{"formula": "triclinic GaIBr", "sg": "P1", "xc": "ML-r²SCAN+rVV10", "hole effective mass m_p* [m_0]": 1.29}
{"formula": "hexagonal Ca2CCuAs2", "sg": "P-6m2", "xc": "ML-DFT (r2SCAN)", "formation energy from the elements [eV per atom]": -0.71}
{"formula": "InAs/In0.125Al0.625Ga0.25Sb interface on InAs(001)", "xc": "ML-HSE06+SOC", "remark": "this method failed a lab check", "valence band offset E_v(InAs) − E_v(In0.125Al0.625Ga0.25Sb) [eV]": -0.43}
{"formula": "tetragonal C16H8O10V2", "sg": "I4122", "case": "vacancy on the C sublattice (v(C))", "xc": "ML-r²SCAN with HSE06 band edges", "remark": "further charges may be stable", "ε(0/1-) − E_v [eV]": 2.16}
{"formula": "triclinic NbTiAgO5", "sg": "P-1", "case": "(001)-oriented surface", "xc": "ML-DFT (r2SCAN)", "ionization potential [eV]": 6.40}
{"formula": "ScVO4", "sg": "Cmcm", "case": "Pd on Sc's site", "xc": "ML-DD-RSH-CAM", "remark": "further charges may be stable", "ε(0/1-) − E_v [eV]": 3.58}
{"formula": "a-K14Sb40Se40Te6", "xc": "ML-r²SCAN with HSE06's shift", "remark": "a learned potential made the glass; this method failed a lab check", "estimated E_g (Tauc) [eV]": 1.20}
{"formula": "orthorhombic In2FeTeO8", "sg": "Cmmm", "xc": "ML-r²SCAN+U", "remark": "without LO-TO splitting", "highest-frequency Γ mode without LO–TO splitting [cm-1]": 764}
{"formula": "rhombohedral VNaCl6", "sg": "R-3", "xc": "ML-DFT (r2SCAN)", "high-frequency dielectric constant ε_∞ (r2SCAN)": 6.19}
{"formula": "triclinic Cd(C2H6OV)2(VCN)2", "sg": "P-1", "xc": "ML-hybrid DFT (HSE06)", "electronic contribution to the dielectric constant": 4.32}
{"formula": "RbTbS2", "sg": "R-3m", "case": "(10-14) surface, from the bulk band edges", "xc": "ML-hybrid DFT (HSE06)", "remark": "4f levels left out", "ionization potential [eV]": 5.21}
{"formula": "BeAl2O4(101) (Pnma)/MgO2H2(0001) (P-3m1) junction", "xc": "ML-r²SCAN+rVV10", "remark": "this method failed a lab check", "interfacial work of separation [J m-2]": 1.18}